Predictions of a model fitted to DFT for materials that may not exist (not calculations):

| crystal | space group | case | method | remark | result |
|---|---|---|---|---|---|
| tetragonal Au2SrO2 | I41/amd | - | ML-DFT-r2SCAN | - | hole mass 1.01 m_e |
| MgCdSn2As4 | I-4 | Se on As's site, in the growth that favours it most | ML-r2SCAN+rVV10 with HSE06 band edges | further charges may be stable | formation energy with Fermi level in mid gap 0.71 eV |
| W2Au2C | R-3m | (11-23) surface | ML-RPBE | - | adsorption energy of CO by RPBE -1.26 eV |
| C24H18CuBi2O8 | P-1 | - | ML-r2SCAN+rVV10 | - | shear modulus 8.2 GPa |
| P-3m1 CaMg2N2(10-11) on R-3m RbTmS2(10-14) | - | - | ML-r2SCAN+rVV10 | this method failed a lab check | work of separation 0.78 J/m² |
| orthorhombic La2Ba2O5 (1 1 0) | Pnma | from the bulk band edges | ML-DFT-HSE06 | - | ionization energy 4.03 eV |
| In0.0625Ga0.9375As0.9375P0.0625/InAlSb (In content 56.25%), coherently strained to (110)-oriented GaAs | - | - | ML-HSE06 with spin–orbit coupling | this method failed a lab check | electron barrier from the first layer into the second -0.13 eV |
| cubic CaO (100)/Sr4As2Se (001) [I4/mmm] stack | - | - | ML-r2SCAN+rVV10 with HSE06 band edges | - | valence offset (film less substrate) -2.44 eV |
| triclinic ordered La2Si3.5Ge0.5Ru5 | P-1 | - | ML-DFT-r2SCAN | - | plasma frequency 2.37 eV |
| Ni–Co–B glass (37 at.% Ni, 33 at.% Co and 30 at.% B) | - | - | ML-DFT-r2SCAN | a learned potential made the glass; the modulus is about 15% above a fully relaxed glass's | Young's modulus 172 GPa |
| trigonal MgCl2 (0001)/NaCrS2 (110) [I-42d] stack | - | - | ML-r2SCAN+rVV10 with HSE06 band edges | - | valence offset (film less substrate) -3.57 eV |
| rhombohedral W16Fe12C19 (10-17) | R3m | - | ML-DFT-r2SCAN | - | surface energy 2.60 J/m2 |
| cubic BiSnSbS | P-43m | - | ML-DFT-HSE06 | - | estimated band gap 0.00 eV |
| Sm2Ti2O5S2 | I4/mmm | N on O's site | ML-r2SCAN with HSE06 band edges | further charges may be stable; 4f levels left out | transition level above valence band (0/-1) 0.04 eV |
| Y4ScTaIn2Si2 | Pmm2 | - | ML-DFT-r2SCAN | - | phonon-limited resistivity at 300 K 105 μΩ cm |
| tetragonal ordered Mg0.2Cd0.8S | I-4 | - | ML-DFT-r2SCAN | - | mean electron effective mass 0.201 m_e |
| Os(0001) on SrMoO4(112) (scheelite structure) | - | - | ML-r2SCAN+rVV10 | this method failed a lab check | work of separation 0.94 J/m² |
| monoclinic SbSiTe4 | C2/m | - | ML-DFT-r2SCAN | - | estimated band gap 0.00 eV |
| rhombohedral Re6NpCe3 | R-3 | - | ML-DFT-r2SCAN | - | shear modulus 29.3 GPa |
| monoclinic Si4O7Te | Cm | - | ML-DD-r2SCANH with spin-orbit coupling | - | estimated band gap 6.54 eV |
| cubic ZnMn | Pm-3m | one manganese and one zinc atom with their lattice sites swapped, charge: 0 | ML-DFT-r2SCAN | - | energy to exchange two nearby atoms 0.65 eV |
| bilayer CrI3 | - | - | ML-r2SCAN+rVV10 | this method failed a lab check | work of separation 0.212 J/m² |
| monoclinic Hf15Sc13N29 | Cm | - | ML-r2SCAN+rVV10 | - | plasma frequency 4.76 eV |
| monoclinic GaSrSbO5 | C2/c | - | ML-r2SCAN, averaged at 300 K, over all directions | - | mean hole mass 3.11 mₑ |